Machine-learning estimates, not calculations

The first-neighbour pair formed by a single Fe interstitial and one Mn atom in an interstitial position in c-Si was studied in ML-HSE06 (remark: shallow levels aren't counted), where its thermodynamic charge transition level (+2/+1) from the valence band equals 0.34 eV.

Substitutional Te on the O sublattice beside a Sc atom occupying a Ga site in β-Ga2O3 was studied in ML-estimated HSE06 (remark: shallow levels aren't counted), where its transition level above valence band (+2/0) equals 1.71 eV.

Within estimated HSE06, the Ta_Zr-Cr_i pair in monoclinic ZrO2 [P21/c] (remark: shallow levels aren't counted) is found to have a (+2/+1) level measured from the valence band maximum of 3.62 eV.

A complex of substitutional Mo on the In sublattice and the In vacancy in cubic InP [F-43m] was studied in ML-estimated HSE06 (remark: shallow levels aren't counted), where its E(+1/0) − E_VBM equals 0.26 eV.

Within ML-HSE06, the nearest-neighbour pair of one C atom in an interstitial position and substitutional Si on the Hf site in monoclinic HfO2 (remark: shallow levels aren't counted) is found to have a 0/-2 thermodynamic level (from VBM) of 3.72 eV.

Within ML-HSE06, Al on C's site next to interstitial F in 4H-SiC (remark: shallow levels aren't counted) is found to have a transition level above valence band (+1/0) of 1.29 eV.

Within ML-estimated HSE06, the Ni_i defect paired with Mg substituting for La at nearest-neighbour distance in rhombohedral LaAlO3 [R-3c] (remark: shallow levels aren't counted) is found to have a transition level above valence band (+2/+1) of 1.38 eV.

Within ML-estimated HSE06, a complex of Be at a Zn site and Mg on the Zn site in crystalline InGaZnO4, with Ga and Zn ordered in rows (remark: shallow levels aren't counted) is found to have a +1/0 ionization level above the VBM of 0.31 eV.

Manganese substituting for lanthanum beside arsenic at a lanthanum site in A-type La2O3 was studied in ML-predicted HSE06 (remark: shallow levels aren't counted), where its ε(-2/-3) above the valence band maximum equals 3.88 eV.

Within surrogate HSE06, the Sb_Zr-Ta_Hf pair in HfZrO4 [Pc] (an ordered alloy) (remark: shallow levels aren't counted) is found to have a position of the 0/-1 level above the VBM of 4.75 eV.

Hf on Al's site next to interstitial Cu in sapphire (Al2O3) was studied in estimated HSE06 (remark: shallow levels aren't counted), where its transition level above valence band (+4/+3) equals 0.37 eV.

The O monovacancy paired with Li occupying one Si site at nearest-neighbour distance in α-quartz SiO2 was studied in ML-HSE06 (remark: shallow levels aren't counted), where its -1/-2 charge-state transition energy above the VBM equals 5.35 eV.

Within ML-estimated HSE06, substitutional Sn on the Al site and Na at a site normally held by Al side by side in wurtzite AlN (remark: shallow levels aren't counted) is found to have a E(+2/+1) − E_VBM of 0.03 eV.

The 1NN complex of Fe at a site normally held by Ge with a vacancy on the Ge sublattice in tetragonal GeO2 was studied in ML-HSE06 (remark: shallow levels aren't counted), where its transition level above valence band (-1/-2) equals 1.77 eV.

Na substituting for Zn next to Si replacing a S atom in zinc-blende ZnS [F-43m] was studied in estimated HSE06 (remark: shallow levels aren't counted), where its (-2/-3) level measured from the valence band maximum equals 2.95 eV.

One I atom in place of a host C atom directly beside the N_C substitutional defect in C [Fd-3m] was studied in ML-HSE06 (remark: shallow levels aren't counted), where its thermodynamic +2/+1 level above the valence band equals 2.34 eV.